# Predictions of a model fitted to DFT for real and hypothetical materials

ML-r2SCAN with HSE06 band edges predicts that a carbon atom occupying a nitrogen lattice site in 3C-AlN (growth conditions giving the lowest defect formation energy) (remark: further charges may be stable) has a defect formation energy of the -1 charge state for EF at the valence band edge of 4.26 eV. ML-r2SCAN with HSE06 band edges gives a zirconium atom occupying a holmium lattice site in ZnHo₂O₄ (Pnma) (growth conditions giving the lowest defect formation energy) (remark: further charges may be stable) a defect formation energy of the -1 charge state for EF at the valence band edge of 6.01 eV. ML-r2SCAN+rVV10 with HSE06 band edges gives N on Se's site in In2GeSe (I-42d) (in the growth that favours it most) (remark: further charges may be stable) a defect formation energy of the -1 charge state for EF at the valence band edge of 2.44 eV. ML-r2SCAN with HSE06 band edges gives a lithium atom occupying a protactinium lattice site in PaFeBi (F4̄3m) (growth conditions giving the lowest defect formation energy) (remark: further charges may be stable) a defect formation energy of the -1 charge state for EF at the valence band edge of 1.99 eV. ML-r2SCAN+rVV10 with HSE06 band edges predicts that F on S's site in ZrS3 (Cmcm) (in the growth that favours it most) (remark: further charges may be stable) has a defect formation energy of the -1 charge state for EF at the valence band edge of 3.26 eV. ML-r2SCAN+rVV10 with HSE06 band edges gives Li on Cd's site in CsHoCdTe3 (Cmcm) (in the growth that favours it most) (remark: further charges may be stable) a defect formation energy of the -1 charge state for EF at the valence band edge of 0.71 eV. ML-r2SCAN with HSE06 band edges predicts that a hydrogen interstitial defect in Ga₂SiS (I4̄2d) (growth conditions giving the lowest defect formation energy) (remark: further charges may be stable) has a defect formation energy of the -1 charge state for EF at the valence band edge of 3.00 eV. ML-r2SCAN with HSE06 band edges predicts that a gallium-on-mercury antisite in AgHg₂GaS₄ (Pmn2₁) (growth conditions giving the lowest defect formation energy) (remark: further charges may be stable) has a defect formation energy of the -1 charge state for EF at the valence band edge of 2.56 eV. ML-r2SCAN+rVV10 with HSE06 band edges predicts that a gallium atom occupying a silicon lattice site in Ag₂MgSiTe₄ (Pm) (growth conditions giving the lowest defect formation energy) (remark: further charges may be stable) has a defect formation energy of the -1 charge state for EF at the valence band edge of 0.60 eV. ML-r2SCAN+rVV10 with HSE06 band edges predicts that the silver vacancy in Rb₃Ag₃As₂ (R3̄m) (growth conditions giving the lowest defect formation energy) (remark: further charges may be stable) has a defect formation energy of the -1 charge state for EF at the valence band edge of 2.18 eV. ML-r2SCAN with HSE06 band edges gives a chlorine atom occupying an oxygen lattice site in K₆Si₂O₇ (P2₁/c) (growth conditions giving the lowest defect formation energy) (remark: further charges may be stable) a defect formation energy of the -1 charge state for EF at the valence band edge of 7.15 eV. ML-r2SCAN with HSE06 band edges predicts that a nitrogen-on-gallium antisite in GaN (F4̄3m) (growth conditions giving the lowest defect formation energy) (remark: further charges may be stable) has a defect formation energy of the -1 charge state for EF at the valence band edge of 11.23 eV. ML-r2SCAN with HSE06 band edges gives a magnesium atom occupying an yttrium lattice site in YTaO₄ (P2/c) (growth conditions giving the lowest defect formation energy) (remark: further charges may be stable) a defect formation energy of the -1 charge state for EF at the valence band edge of 3.41 eV. ML-r2SCAN with HSE06 band edges predicts that a nitrogen atom occupying an oxygen lattice site in VTcO₄ (Cmmm) (growth conditions giving the lowest defect formation energy) (remark: further charges may be stable) has a defect formation energy of the -1 charge state for EF at the valence band edge of 3.15 eV. ML-r2SCAN with HSE06 band edges gives a silicon atom occupying a phosphorus lattice site in ZnSnP₁₄ (Pnma) (growth conditions giving the lowest defect formation energy) (remark: further charges may be stable) a defect formation energy of the -1 charge state for EF at the valence band edge of 2.05 eV. ML-r2SCAN with HSE06 band edges predicts that a nitrogen atom occupying a germanium lattice site in Ga₂GeS (I4̄2d) (growth conditions giving the lowest defect formation energy) (remark: further charges may be stable) has a defect formation energy of the -1 charge state for EF at the valence band edge of 3.55 eV.